Q: What does ML-r2SCAN meta-GGA give for CaLaPdMg2 [C2/m]?
A: The bulk modulus (K) is 39 GPa.

Task: estimate the ML-r2SCAN meta-GGA result for HfSnO4 [I-4m2] (at 300 K).
Answer: lattice thermal conductivity along [001] 13 W m-1 K-1